Y<sub>2</sub>CuZn (space group P4/mmm, tetragonal)
functional: ML-r²SCAN
plasma frequency: 4.3 eV

VCrSi (space group Pnma)
functional: ML-r²SCAN
plasma frequency: 1.7 eV

ScTiPd4Al2 (space group P4/mmm)
functional: ML-r²SCAN
plasma frequency: 4.5 eV

Mg<sub>6</sub>Pt<sub>2</sub>Au (space group P-3m1, trigonal)
functional: ML-r²SCAN
plasma frequency: 6.3 eV

TmCu₄Au (space group F4̄3m, #216)
functional: ML-r²SCAN
plasma frequency: 3.9 eV

La<sub>3</sub>Ni<sub>4</sub>Pd<sub>7</sub> (space group C2/m, monoclinic)
functional: ML-r²SCAN
plasma frequency: 2.5 eV

Ba7Au4Zn (space group Cm)
functional: ML-r²SCAN
plasma frequency: 1.8 eV

Ti<sub>5</sub>Si<sub>2</sub>Bi (space group I4/mcm, tetragonal)
functional: ML-r2SCAN, from the Fermi surface
mean plasma frequency: 2.4 eV

Nb<sub>2</sub>FeNiC (space group P4/mmm, tetragonal)
functional: ML-r²SCAN
plasma frequency: 3.7 eV

Y<sub>4</sub>Pd<sub>3</sub>Ag (space group Pmm2, orthorhombic)
functional: ML-r²SCAN
plasma frequency: 4.0 eV

Mg<sub>2</sub>NiSn (space group P6<sub>3</sub>/mmc, hexagonal)
functional: ML-r²SCAN
plasma frequency: 4.6 eV

Al<sub>12</sub>Ga<sub>16</sub>Cu<sub>7</sub>Au<sub>21</sub> (space group P3m1, trigonal)
functional: ML-r²SCAN
plasma frequency: 5.3 eV

Mg<sub>2</sub>CoAg (space group P4/mmm, tetragonal)
functional: ML-r2SCAN, from the Fermi surface
mean plasma frequency: 4.7 eV

La2Al14Zn5Rh (space group P-3m1)
functional: ML-r²SCAN
plasma frequency: 4.1 eV

Ca<sub>3</sub>AgGa<sub>3</sub>Sb<sub>2</sub> (space group C2, monoclinic)
functional: ML-r²SCAN
plasma frequency: 2.1 eV

TiFePtZn (space group F-43m, cubic)
functional: ML-r²SCAN
plasma frequency: 2.5 eV

Zr3Sc8TaB8Rh20 (space group Cm)
functional: ML-r²SCAN
plasma frequency: 2.8 eV

Hf<sub>2</sub>AgSi<sub>2</sub> (space group C2/m, monoclinic)
functional: ML-r²SCAN
plasma frequency: 3.0 eV

Zr2Ni30Pd5W3 (space group P21/c)
functional: ML-r²SCAN
plasma frequency: 2.2 eV

Ca<sub>4</sub>Mg<sub>2</sub>Nb<sub>2</sub>Ge<sub>7</sub>Pd<sub>8</sub> (space group P-4m2, tetragonal)
functional: ML-r²SCAN
plasma frequency: 2.9 eV

La5Cu3O (space group P63/mcm)
functional: ML-r²SCAN
plasma frequency: 2.4 eV

Ti4MnPt5 (space group Pmmm)
functional: ML-r²SCAN
plasma frequency: 4.0 eV

KCo<sub>3</sub>Ru<sub>4</sub>O<sub>12</sub> (space group Im-3, cubic)
functional: ML-r2SCAN+U
plasma frequency: 1.9 eV

Nb6VCo (space group Pm-3)
functional: ML-r²SCAN
plasma frequency: 3.4 eV

Nb<sub>5</sub>O<sub>8</sub>F<sub>7</sub> (space group C2/m, monoclinic)
functional: ML-r2SCAN+rVV10
plasma frequency: 2.7 eV

Mg2TiTe3 (space group P21/m)
functional: ML-r2SCAN+rVV10
plasma frequency: 0.5 eV

HfTaSb<sub>4</sub> (space group Cm, monoclinic)
functional: ML-r²SCAN
plasma frequency: 2.6 eV

LaSc<sub>2</sub>Pd<sub>2</sub> (space group I4/mmm, tetragonal)
functional: ML-r²SCAN
plasma frequency: 3.4 eV

Hf<sub>2</sub>In<sub>2</sub>C (space group R-3m, rhombohedral)
functional: ML-r²SCAN
plasma frequency: 4.8 eV

ScRhAu<sub>2</sub> (space group P-42m, tetragonal)
functional: ML-r²SCAN
plasma frequency: 3.2 eV

Pd4Au4Cd (space group I4/mmm)
functional: ML-r²SCAN
plasma frequency: 6.0 eV

Sc<sub>5</sub>Sb<sub>2</sub>SeS<sub>3</sub> (space group P4/mmm, tetragonal)
functional: ML-r²SCAN
plasma frequency: 3.3 eV